Task: estimate the ML-r²SCAN+rVV10 result for P6/mmm TaB2(10-12) on P63/mmc Lu(10-10).
Answer: contact potential difference Φ(TaB<sub>2</sub>) − Φ(Lu) 0.8 eV